Surrogate-model predictions

Compound  Theory  Remark  Work of separation per unit area [J/m2]
GaN(110) (F$\bar{4}$3m) on a Ba$_2$ZnAs$_2$(010) (Ibam) substrate  ML-estimated r²SCAN+rVV10  -  0.87
Sn(110) (I4$_1$/amd) on a RbLuO$_2$(10$\bar{1}$4) (R$\bar{3}$m) substrate  ML-estimated r²SCAN+rVV10  this method failed a lab check: work of separation  0.53